Estimates for ideal, clean interfaces

[surrogate r²SCAN+rVV10] NbRu(101) (P4/mmm)/Pd5B2(100) (C2/c) interface: work of separation per unit area = 3.86 J/m^2
[surrogate r²SCAN+rVV10] ScSi(010) (Cmcm)/Al(100) (Fm-3m) interface: work of separation per unit area = 1.88 J/m^2
[surrogate r²SCAN+rVV10] Cs(110) (Im-3m)/ZrPtGe(001) (Pnma) interface: work of separation per unit area = 1.07 J/m^2
[surrogate r²SCAN+rVV10] Nb5Se4(110) (I4/m)/RbCl(110) (Fm-3m) interface (remark: this method failed a lab check: work of separation): work of separation per unit area = 0.33 J/m^2
[surrogate r²SCAN+rVV10] BaSnO3(110) (Pm-3m)/AgInS2(110) (I-42d) interface: work of separation per unit area = 1.35 J/m^2
[surrogate r²SCAN+rVV10] P212121 BaGeO3(001) on P42/mnm MnO2(100): work of separation per unit area = 1.09 J/m^2
[surrogate r²SCAN+rVV10] MgAl2O4(100) (Fd-3m)/BaTe3(001) (P-42_1m) interface: work of separation per unit area = 1.12 J/m^2
[surrogate r²SCAN+rVV10] Pr2O2Te(101) (I4/mmm)/BaS3(101) (P-42_1m) interface: work of separation per unit area = 0.76 J/m^2
[surrogate r²SCAN+rVV10] FePt(001) (P4/mmm)/Nb3S4(10-10) (P6_3/m) interface: work of separation per unit area = 2.6 J/m^2
[surrogate r²SCAN+rVV10] TiH2(101) (I4/mmm)/ScB2(0001) (P6/mmm) interface: work of separation per unit area = 5.45 J/m^2
[surrogate r²SCAN+rVV10] Hf2Te(001) (C2/m)/AuZn(110) (Pm-3m) interface: work of separation per unit area = 1.42 J/m^2
[surrogate r²SCAN+rVV10] NbGe2(10-10) (P6_222)/Mo3Ga(100) (Pm-3n) interface: work of separation per unit area = 4.4 J/m^2
[surrogate r²SCAN+rVV10] Ta4N5(001) (I4/m)/MgTe2(100) (Pa-3) interface (remark: this method failed a lab check: work of separation): work of separation per unit area = 1.01 J/m^2
[surrogate r²SCAN+rVV10] CoAl(110) (Pm-3m)/YSi2(10-11) (P6/mmm) interface: work of separation per unit area = 2.7 J/m^2
[surrogate r²SCAN+rVV10] Fm-3m DyH2(111) on Pnma SnSe(100) (remark: this method failed a lab check: work of separation): work of separation per unit area = 0.81 J/m^2
[surrogate r²SCAN+rVV10] P4/nmm Ta2Se(001) on P42/mnm IrO2(110): work of separation per unit area = 0.73 J/m^2